Values estimated by a neural network for materials that may not exist (not simulated directly).

Task: estimate the ML-r2SCAN+rVV10 with HSE06 band edges result for monolayer GaTe on AuIn2(111) (remark: this method failed a lab check).
Answer: Schottky barrier Φn 0.59 eV

Q: What does ML-r²SCAN give for ErPd3Sb2 (Imma)?
A: The modulus of rigidity (G) is 27.7 GPa.

Q: What does ML-r2SCAN+U+rVV10 give for C3H3MnKO6 (P213)?
A: The estimated band gap is 4.12 eV.

Task: estimate the ML-r2SCAN+rVV10 result for As2CaLi2 (P3).
Answer: estimated band gap 0.05 eV

Task: estimate the ML-r²SCAN result for a dilute Zr impurity in Mo (P63/mmc).
Answer: E_sol relative to the pure solute element 0.14 eV

Task: estimate the ML-HSE result for F5MgSZr (Pc).
Answer: estimated band gap 3.02 eV

Q: What does ML-r2SCAN+rVV10 with HSE06 band edges give for cubic Mo (100)/cubic C (100) (remark: this method failed a lab check)?
A: The Schottky barrier Φn is 4.19 eV.

Q: What does ML-r2SCAN+rVV10 give for the (0001) face of Ca3GeLiSb (P3m1)?
A: The γ_surf is 0.70 J/m^2.

Task: estimate the ML-r2SCAN with HSE06 band edges result for InGaP2 (110) with a WGe2 overlayer (remark: this method failed a lab check).
Answer: Schottky barrier Φn 0.82 eV

Task: estimate the ML-r²SCAN result for Fe6O12W (R-3).
Answer: electronic part of the relative permittivity at the r²SCAN level 6.91

Task: estimate the ML-r²SCAN result for Ge (110) with a Ta3Au overlayer.
Answer: interface energy 0.79 J/m^2

Task: estimate the ML-r2SCAN+rVV10 result for Na6Br5Cl (C2/m).
Answer: electron effective mass m* 0.34 m_e

Task: estimate the ML-r2SCAN+rVV10 result for MoH12C18Br6N2 (P3).
Answer: effective mass of a hole (m*h) 7.2 m_e

Q: What does ML-r²SCAN give for the (170) surface of Ca3B7Sb2Pd9 (P2/m)?
A: The workfunction is 4.15 eV.

Q: What does ML-HSE give for F6KRb2Y (P21/c)?
A: The electronic dielectric constant is 1.94.

Q: What does ML-r2SCAN with HSE06 band edges give for an As-on-Ga antisite defect (As_Ga) in ordered Ga0.25Al0.75As (P-43m) (in the growth that favours it most) (remark: further charges may be stable)?
A: The defect formation energy E^f for a mid-gap Fermi level is 1.48 eV.

Task: estimate the ML-r²SCAN result for the (101) face of GeS2 (P21/c).
Answer: valence band maximum below the vacuum level 6.55 eV

Task: estimate the ML-r2SCAN+rVV10 result for H10I2N16O3 (P-1).
Answer: estimated band gap 2.69 eV

Task: estimate the ML model of a dielectric-dependent hybrid + spin-orbit coupling result for the KNbxSb1−xO3 (x = 0.25)–LaAlxIn1−xO3 (x = 0.75) heterointerface, coherently strained to (001)-oriented K0.5Ag0.5NbO3 (remark: this method failed a lab check).
Answer: VBM of the first layer relative to the second layer -0.50 eV

Task: estimate the ML-r2SCAN with HSE06's shift result for Ge13Sb12Si49Te26 glass (remark: a learned potential made the glass; this method failed a lab check).
Answer: estimated optical band gap (Tauc) 0.70 eV

Task: estimate the ML-r2SCAN+U result for kieserite-type MnSeO4·H2O (at 300 K).
Answer: monoisotopic lattice thermal conductivity 1.77 W/(m K)

Task: estimate the ML-r²SCAN result for the interface between crystalline Ti3MoC4 and a-ZrO2, with 4.5 O/nm² at the interface (remark: a learned potential made the glass).
Answer: unrelaxed work of separation 3.70 J/m^2

Q: What does an ML model of a dielectric-dependent hybrid + spin-orbit coupling give for the KTaxSb1−xO3 (x = 0.75)–KNbO3 heterointerface, coherently strained to (001)-oriented Na0.5Ag0.5TaO3 (remark: this method failed a lab check)?
A: The CBM of the second layer relative to the first layer is -0.91 eV.

Q: What does ML-r2SCAN on a learned potential's paths give for migration of the Sr vacancy in F2Sr (P42/mnm) (ion charge: 2, path: the easiest)?
A: The activation energy for migration is 1.27 eV.